Estimated by a model fitted to DFT

We ran ML-r2SCAN+rVV10 on Pm-3m YbHg(111) on P6322 BaAl2O4(10-10) (remark: this method failed a lab check: work of separation) and found that its work per unit area to separate the interface into two free surfaces is 1.96 J/m2.

When R-3m As(0001) on Fm-3m Li2O(111) is calculated with ML-r2SCAN+rVV10 (remark: this method failed a lab check: work of separation), the work per unit area to separate the interface into two free surfaces is 0.3 J/m2.

We ran ML-r2SCAN+rVV10 on Pm-3m Ti3AlN(110) on P42/mnm SnO2(100) (remark: this method failed a lab check: work of separation) and found that its work per unit area to separate the interface into two free surfaces is 4.74 J/m2.

When monoclinic Ir₄Si₅(10-1) on monoclinic Pt₆Si₅(001) is calculated with ML-r2SCAN+rVV10, the work per unit area to separate the interface into two free surfaces is 3.3 J/m2.

When cubic LaCd(100) on hexagonal Ni₃N(0001) is calculated with ML-r2SCAN+rVV10, the work per unit area to separate the interface into two free surfaces is 4.07 J/m2.

When orthorhombic SrRuO₃(100) on half-Heusler ZrCoBi(110) is calculated with ML-r2SCAN+rVV10 (remark: this method failed a lab check: work of separation), the work per unit area to separate the interface into two free surfaces is 2.15 J/m2.

We ran ML-r2SCAN+rVV10 on monoclinic TaSb₂(001) on η′-Cu₆Sn₅(100) and found that its work per unit area to separate the interface into two free surfaces is 2.43 J/m2.

When AlB2-type YSi₂(10-10) on rhombohedral RbNdS₂(10-11) is calculated with ML-r2SCAN+rVV10 (remark: this method failed a lab check: work of separation), the work per unit area to separate the interface into two free surfaces is 0.42 J/m2.